Estimated by a model fitted to DFT

SrTl(100)/Y3Ge5(001) stack | ML-estimated r2SCAN+rVV10 | work of separation 1.5 J/m²